Crystal & Space group & Functional & Result \\
\hline
Cs$_2$LiAlSb$_2$ & Cmmm & ML-r²SCAN+rVV10 & energy offset between the first and second valence bands 0.100 eV \\
Cs$_2$RbAlH$_6$ & R$\bar{3}$m & ML-r2SCAN & spacing of the two lowest CBs 1.22 eV \\
R$\bar{3}$m KSmS$_2$(10$\bar{1}$4) with an I$\bar{4}$2d CuInSe$_2$(101) overlayer, lattice match 2 & - & ML-r²SCAN+rVV10 & interface dipole 1.24 eV \\
Nb$_2$GeN & P6$_3$/mmc & ML-r2SCAN & optical absorption per unit volume of a small spherical particle in water between 400 and 700 nm 13.5 μm²/μm³ \\